Output of a DFT surrogate for real and hypothetical materials (not calculations):

When Tl₆Nb₂Ca₂Rb₃K₃O₁₃ (P1̄) is calculated with ML-r2SCAN meta-GGA, the estimated band gap is 2.38 eV.

We ran ML-HSE06 hybrid DFT on Ti₂Ag₃KSe₆ (C2/m) and found that its estimated band gap is 0.96 eV.